Y0.5Bi0.5Al0.25In0.75O3/BaSnO3, strained to BaZrO3 (001); an ML model of a dielectric-dependent hybrid + SOC (remark: this method failed a lab check); CBO (BaSnO3 − Y0.5Bi0.5Al0.25In0.75O3) -2.18 eV
NaTa0.75Nb0.25O3/KTa0.75Nb0.25O3, strained to NdGaO3 (001); an ML model of a dielectric-dependent hybrid + SOC (remark: this method failed a lab check); CBO (KTa0.75Nb0.25O3 − NaTa0.75Nb0.25O3) -0.48 eV
β-Al1.25Ga0.75O3/β-Al0.5In0.25Ga1.25O3, strained to β-Ga2O3 (010); an ML model of a dielectric-dependent hybrid + SOC (remark: this method failed a lab check); CBO (β-Al0.5In0.25Ga1.25O3 − β-Al1.25Ga0.75O3) -1.06 eV
Sr0.5Ca0.5SnO3/BaTiO3, strained to Ba0.5Sr0.5Sn0.25Ge0.75O3 (001); an ML model of a dielectric-dependent hybrid + SOC (remark: this method failed a lab check); CBO (BaTiO3 − Sr0.5Ca0.5SnO3) -0.67 eV
β-Al0.5In0.5GaO3/β-Al1.5In0.5O3, strained to β-In0.25Ga1.75O3 (010); an ML model of a dielectric-dependent hybrid + SOC (remark: this method failed a lab check); CBO (β-Al1.5In0.5O3 − β-Al0.5In0.5GaO3) 0.89 eV
PbHfO3/AgNbO3 on BiScO3(001); an ML model of a dielectric-dependent hybrid + SOC (remark: this method failed a lab check); CBO (AgNbO3 − PbHfO3) -1.16 eV
Ba0.5Sr0.5TiO3/PbHfO3, strained to SrHf0.5Ti0.5O3 (001); an ML model of a dielectric-dependent hybrid + SOC (remark: this method failed a lab check); CBO (PbHfO3 − Ba0.5Sr0.5TiO3) 0.61 eV
NaNb0.75Sb0.25O3/NaSbO3, strained to Ba0.5Pb0.5TiO3 (001); an ML model of a dielectric-dependent hybrid + SOC (remark: this method failed a lab check); CBO (NaSbO3 − NaNb0.75Sb0.25O3) -1.01 eV
La0.5Bi0.5Ga0.5In0.5O3/KNbO3, strained to NdGaO3 (001); an ML model of a dielectric-dependent hybrid + SOC (remark: this method failed a lab check); CBO (KNbO3 − La0.5Bi0.5Ga0.5In0.5O3) -1.88 eV
NaSbO3/PbZr0.25Ti0.75O3, strained to SrTiO3 (001); an ML model of a dielectric-dependent hybrid + SOC (remark: this method failed a lab check); CBO (PbZr0.25Ti0.75O3 − NaSbO3) 1.06 eV
β-Al0.5In0.5GaO3/β-Al0.25Ga1.75O3, strained to β-Al0.25Ga1.75O3 (−201); an ML model of a dielectric-dependent hybrid + SOC (remark: this method failed a lab check); CBO (β-Al0.25Ga1.75O3 − β-Al0.5In0.5GaO3) 0.12 eV
β-AlIn0.5Ga0.5O3/β-In0.25Ga1.75O3, strained to β-Al1.25In0.25Ga0.5O3 (001); an ML model of a dielectric-dependent hybrid + SOC (remark: this method failed a lab check); CBO (β-In0.25Ga1.75O3 − β-AlIn0.5Ga0.5O3) -0.26 eV
NaTaO3/PbSnO3, strained to SrZr0.5Sn0.5O3 (001); an ML model of a dielectric-dependent hybrid + SOC (remark: this method failed a lab check); CBO (PbSnO3 − NaTaO3) -0.32 eV
β-Ga2O3/β-Al0.75In0.5Ga0.75O3, strained to β-Sc2O3 (010); an ML model of a dielectric-dependent hybrid + SOC (remark: this method failed a lab check); CBO (β-Al0.75In0.5Ga0.75O3 − β-Ga2O3) 0.00 eV
β-Al0.25In0.5Ga1.25O3/β-Al1.25In0.5Ga0.25O3, strained to β-Ga2O3 (−201); an ML model of a dielectric-dependent hybrid + SOC (remark: this method failed a lab check); CBO (β-Al1.25In0.5Ga0.25O3 − β-Al0.25In0.5Ga1.25O3) 0.67 eV
Ba0.5Sr0.5TiO3/PbSnO3, strained to BaTiO3 (001); an ML model of a dielectric-dependent hybrid + SOC (remark: this method failed a lab check); CBO (PbSnO3 − Ba0.5Sr0.5TiO3) 0.14 eV